Within ML-r²SCAN, a neutral N vacancy in Zn4MoN4 (P21) (N-rich) is found to have an E_form of 1.78 eV.
Within ML-r²SCAN, a neutral B monovacancy (V_B) in orthorhombic platinum zinc boride PtZn₂B₄ (#71) (B-rich) is found to have an E_form of -0.01 eV.
A neutral Te vacancy in Al3GaTe3P4S9 (P-1) (Te-rich) was studied in ML-r2SCAN+rVV10, where its E_form equals 0.97 eV.
A neutral Si monovacancy (V_Si) in cubic manganese cobalt nickel silicide MnCoNiSi (#216) (Si-rich) was studied in ML-r²SCAN, where its E_form equals 2.31 eV.
Within ML-r2SCAN+rVV10, a neutral Pa monovacancy (V_Pa) in monoclinic protactinium sulfide PaS₃ (#11) (Pa-rich) is found to have an E_form of 7.36 eV.
A neutral Te monovacancy (V_Te) in tetragonal sodium gallium telluride NaGaTe₂ (#140) (Te-rich) was studied in ML-r2SCAN+rVV10, where its E_form equals 1.91 eV.
A neutral Pb vacancy in Mg2PbN (P-3m1) (Pb-rich) was studied in ML-r²SCAN, where its E_form equals 0.51 eV.
A neutral Zn monovacancy (V_Zn) in hexagonal BaMgZn intermetallic (#189) (Zn-rich) was studied in ML-r²SCAN, where its E_form equals 0.49 eV.
A neutral C vacancy in Zn2Ta3C5 (Cmc21) (C-rich) was studied in ML-r²SCAN, where its E_form equals -0.31 eV.
Within ML-r²SCAN, a neutral Pt monovacancy (V_Pt) in monoclinic Fe₃NiPt₂ intermetallic (#12) (Pt-rich) is found to have an E_form of 2.11 eV.
A neutral La monovacancy (V_La) in orthorhombic lanthanum niobium oxide La₃NbO₇ (#63) (La-rich) was studied in ML-r²SCAN, where its E_form equals 12.24 eV.
Within ML-r²SCAN, a neutral Te monovacancy (V_Te) in monoclinic strontium lanthanum silver telluride Sr₂LaAg₅Te₆ (#12) (Te-rich) is found to have an E_form of 2.17 eV.